Rough figures, taken from calculations and perturbed at random

Task: estimate the approximate HSE06 result for a complex of a vacant O site and a single N atom replacing O at nearest-neighbour separation in monoclinic HfO2.
Answer: energy released by the reaction N_O(-1) + v_O(+1) → N_O–v_O(0) 0.31 eV